largely disordered Lu/a-ZrO2 gate stack, with 4.5 O/nm² at the interface / ML-DFT (r2SCAN) (remark: a learned potential made the glass) / unrelaxed W_sep 5.44 J/m²